Task: estimate the ML-r²SCAN result for NbMnFeZn (F$\bar{4}$3m, No. 216).
Answer: estimated energy gap 0.00 eV